Machine-learning estimates, not calculations

| Compound | Theory | Remark | Result |
|---|---|---|---|
| Li(110) on Pt-ended PtCoO2(0001) (delafossite structure) | ML-estimated r2SCAN+rVV10 | this method has passed no lab check, and failed one on pairs that react | work of separation (WoS) 3.75 J m⁻² |
| P4/mcc TaTe4(100) on R-3m CdCl2(0001) | ML-estimated r2SCAN+rVV10 | this method failed a lab check: work of separation | work of interfacial separation 0.19 J m⁻² |
| LaGa2(10-12) [P6/mmm] grown on CaCl2(100) [Pnnm] | ML-estimated r2SCAN+rVV10 | this method failed a lab check: work of separation | work of interfacial separation 0.7 J m⁻² |
| Ni(111) in contact with TaB(111) | ML-estimated r2SCAN+rVV10 | this method has passed no lab check, and failed one on pairs that react | work of separation (WoS) 4.72 J m⁻² |
| Se(10-10) [P3121] grown on CaCd2P2(10-11) [P-3m1] | ML-estimated r2SCAN+rVV10 | - | work of interfacial separation 0.46 J m⁻² |
| V3Si(110) [Pm-3n] grown on Pt2Ge(10-10) [P-62m] | ML-estimated r2SCAN+rVV10 | - | work of interfacial separation 5.2 J m⁻² |
| PdGe(111) [Pnma] grown on Al(110) [Fm-3m] | ML-estimated r2SCAN+rVV10 | - | work of interfacial separation 2.48 J m⁻² |
| Cr5B3(001) [I4/mcm] grown on CuBr(100) [F-43m] | ML-estimated r2SCAN+rVV10 | this method failed a lab check: work of separation | work of interfacial separation 2.49 J m⁻² |
| Fm-3m ZrN(100) on Fm-3m Na2S(111) | ML-estimated r2SCAN+rVV10 | this method failed a lab check: work of separation | work of interfacial separation 0.48 J m⁻² |
| Ba3V2O8(01-12) [R-3m] grown on TlBr(110) [Pm-3m] | ML-estimated r2SCAN+rVV10 | - | work of interfacial separation 0.75 J m⁻² |
| Ag(100) [Fm-3m] grown on PbTiO3(100) [Pm-3m] | ML-estimated r2SCAN+rVV10 | this method failed a lab check: work of separation | work of interfacial separation 1.06 J m⁻² |
| TiGa3(001) [I4/mmm] grown on Cu2ZnSnS4(100) [I-4] | ML-estimated r2SCAN+rVV10 | this method failed a lab check: work of separation | work of interfacial separation 1.94 J m⁻² |